Estimated by a model fitted to DFT

SrNbO3(100)/ScPd3(110) junction by surrogate r2SCAN+rVV10 -> ideal work of separation 2.82 J m⁻²
Ba3As2O8(0001)/Cu2O(111) junction by surrogate r2SCAN+rVV10 -> ideal work of separation 0.92 J m⁻²
P-62m TaN(10-10) on P6222 NbGe2(10-10) by surrogate r2SCAN+rVV10 -> ideal work of separation 3.89 J m⁻²
t-HfO2(100)/RuSb2(110) junction by surrogate r2SCAN+rVV10 -> ideal work of separation 0.84 J m⁻²
TiAl3(001)/Zr5Te4(100) junction by surrogate r2SCAN+rVV10 -> ideal work of separation 1.26 J m⁻²
Fd-3m LiZn(111) on I-42m Cu2ZnGeS4(001) by surrogate r2SCAN+rVV10 (remark: this method failed a lab check: work of separation) -> ideal work of separation 1.5 J m⁻²
Y(0001) on top of NaTaO3(010) by surrogate r2SCAN+rVV10 (remark: this method failed a lab check: a work of adhesion's change between two substrates) -> ideal work of separation 1.25 J m⁻²
Pm-3m NbRh3(100) on Pm-3m SrZrO3(100) by surrogate r2SCAN+rVV10 (remark: this method failed a lab check: work of separation) -> ideal work of separation 1.93 J m⁻²
Au(100)/ThN(100) junction by surrogate r2SCAN+rVV10 -> ideal work of separation 2.64 J m⁻²
P63/mmc Pt2Si3(10-10) on I-42d MgGeP2(001) by surrogate r2SCAN+rVV10 (remark: this method failed a lab check: work of separation) -> ideal work of separation 1.58 J m⁻²
Mg(0001)/Cu3Au(111) junction by surrogate r2SCAN+rVV10 -> ideal work of separation 2.31 J m⁻²
Ca(001) on top of RuO2(101) by surrogate r2SCAN+rVV10 (remark: this method has passed no lab check, and failed one on pairs that react) -> ideal work of separation 3.78 J m⁻²
CoSn2(100)/LuMg(111) junction by surrogate r2SCAN+rVV10 -> ideal work of separation 2.72 J m⁻²
P63/mmc MnSb(10-10) on I4/mcm Mo2B(001) by surrogate r2SCAN+rVV10 -> ideal work of separation 3.25 J m⁻²
TaNi2(112)/TaC(100) junction by surrogate r2SCAN+rVV10 -> ideal work of separation 4.27 J m⁻²
Fm-3m Cu(100) on I23 Bi12SiO20(100) by surrogate r2SCAN+rVV10 (remark: this method failed a lab check: work of separation) -> ideal work of separation 1.21 J m⁻²
TaRu(110)/LaVO4(010) junction by surrogate r2SCAN+rVV10 (remark: this method failed a lab check: work of separation) -> ideal work of separation 1.98 J m⁻²
Fm-3m Ag(110) on R-3m PtTe(0001) by surrogate r2SCAN+rVV10 -> ideal work of separation 1.16 J m⁻²
Nb(100)/HfH2(112) junction by surrogate r2SCAN+rVV10 -> ideal work of separation 3.57 J m⁻²
ZrRu(111)/SrMg2As2(10-11) junction by surrogate r2SCAN+rVV10 (remark: this method failed a lab check: work of separation) -> ideal work of separation 2.17 J m⁻²
P6/mmm MgB2(10-11) on I4/m Nb5Te4(110) by surrogate r2SCAN+rVV10 -> ideal work of separation 1.1 J m⁻²
LaZn(111)/Ti3O(0001) junction by surrogate r2SCAN+rVV10 -> ideal work of separation 2.89 J m⁻²
F-43m ScNiSb(110) on F-43m NdPdBi(110) by surrogate r2SCAN+rVV10 -> ideal work of separation 1.86 J m⁻²
IrP3(100)/BiInO3(110) junction by surrogate r2SCAN+rVV10 -> ideal work of separation 1.4 J m⁻²
La(111) on HfO2(−111) (baddeleyite structure) by surrogate r2SCAN+rVV10 (remark: this method failed a lab check: a work of adhesion's change between two substrates) -> ideal work of separation 1.6 J m⁻²
Rh(001) on top of YVO4(110) by surrogate r2SCAN+rVV10 (remark: this method failed a lab check: a work of adhesion's change between two substrates) -> ideal work of separation 1.32 J m⁻²
Ba2PCl(10-14)/CuBS2(110) junction by surrogate r2SCAN+rVV10 -> ideal work of separation 0.86 J m⁻²
Ni3Si(111)/CaCO3(0001) junction by surrogate r2SCAN+rVV10 (remark: this method failed a lab check: work of separation) -> ideal work of separation 0.81 J m⁻²
Fddd TiSi2(010) on P63/mmc Sr(10-10) by surrogate r2SCAN+rVV10 -> ideal work of separation 1.88 J m⁻²
Tm(10-10)/Na2PtO2(011) junction by surrogate r2SCAN+rVV10 (remark: this method failed a lab check: work of separation) -> ideal work of separation 1.33 J m⁻²
α-W(100)/HoRh(100) junction by surrogate r2SCAN+rVV10 -> ideal work of separation 5 J m⁻²
Al(100)/RbLuS2(10-14) junction by surrogate r2SCAN+rVV10 (remark: this method failed a lab check: work of separation) -> ideal work of separation 0.47 J m⁻²